# ML estimates for materials that may not exist

formula  theory  remark  work of separation [J/m²]
two-layer ThS2 slab  ML-r2SCAN+rVV10  this method failed a lab check  0.353
two-layer TiTaS4 slab  ML-r2SCAN+rVV10  this method failed a lab check  0.339
two-layer Hf2PSe2 slab  ML-r2SCAN+rVV10  this method failed a lab check  0.340
two-layer BaAs2F12 slab  ML-r2SCAN+rVV10  this method failed a lab check  0.232